Predictions of a model fitted to DFT for materials that may not exist (not first-principles results).

Calculations on the AlAsP (P fraction 0.0625)–AlGaAs (Al fraction 0.8125) heterointerface on GaAs(001) with ML-HSE06 + SOC (remark: this method failed a lab check) yield a valence band offset ΔEv (positive if lower in Al0.8125Ga0.1875As) of -0.14 eV.
Calculations on non-crystalline Ge0.43Sc0.31Al0.26O1.71 with ML-DFT (r2SCAN) (remark: a learned potential made the glass) yield a formation energy E_f of -2.80 eV/atom.
Calculations on monolayer Sb2Te3 on Ta(110) with ML-r²SCAN+rVV10 with HSE06 band edges (remark: this method failed a lab check) yield an Ec − EF at the interface of -0.10 eV.
Calculations on Pa3H10C22Br14F7 (P-1) with ML-DFT (r2SCAN) yield a high-frequency dielectric constant of 3.42.
Calculations on Sr5Nb2O10 (P1) with ML-r²SCAN+rVV10 yield a predicted bandgap of 3.35 eV.
With ML-DFT (r2SCAN), we obtain for Ir and Sc on each other's sites in ScIr4B (P6/mmm) (charge: 0) a site-exchange energy for two neighboring atoms of 2.63 eV.
Calculations on Pb15Ca16O45(TeO3) (P1) with an ML model of a calculation of effective masses (r²SCAN on HSE06's structure, without spin-orbit coupling) yield an avg. mh* of 5.0 m₀.
Calculations on the PbZr0.25Ti0.75O3–LaAl0.75Sc0.25O3 heterointerface on La0.5Bi0.5Al0.25In0.75O3(001) with an ML model of a dielectric-dependent hybrid + SOC (remark: this method failed a lab check) yield a valence band offset ΔEv (positive if lower in LaAl0.75Sc0.25O3) of 0.92 eV.
Calculations on amorphous P74C16N10 at 1.921 g/cm³ with ML-r²SCAN+rVV10 (remark: a learned potential made the glass) yield a ΔEf of 0.22 eV/atom.
Calculations on the (10-1) face of Si5PdN8O16 (P21) with an ML model of the study of adsorption in HSE06+D4 (starting from r²SCAN's structures) yield an adsorption energy ΔE_H calculated with HSE06+D4 of -0.89 eV.
Calculations on the GaAsSb (Sb fraction 0.375)–InAlP (In fraction 0.6875) heterointerface on GaAs(001) with ML-HSE06 + SOC (remark: this method failed a lab check) yield a valence band offset ΔEv (positive if lower in In0.6875Al0.3125P) of 1.10 eV.
With ML-r²SCAN and r²SCAN+rVV10, we obtain for Pd3Nb2O8 (P-3m1) a static relative permittivity of 8.9.
Calculations on Cs2HgS2 (Pbam) with ML-r²SCAN+rVV10 yield an E_form of -1.03 eV/atom.
Calculations on MnNiCu2Al4 (R-3m) with ML-DFT (r2SCAN) yield a predicted bandgap of 0.00 eV.
With ML-DFT (r2SCAN), we obtain for the (001) face of MgNiSi (Pnma) an E_surf of 1.40 J m⁻².
Calculations on cubic LaPd3(100) on top of cubic ZnGa2O4(100) with ML-r²SCAN+rVV10 with HSE06 band edges (remark: this method failed a lab check) yield an Ec − EF at the interface of 0.66 eV.